Formula & Symmetry & Functional & Remark & Result \\
\hline
TlGa(TeO4)2 & C2/m & ML-HSE06 & - & predicted band gap E_g 3.18 eV \\
amorphous Sn41Mo36Ba23 oxide & - & ML-r2SCAN+rVV10 & a learned potential made the glass & E 59 GPa \\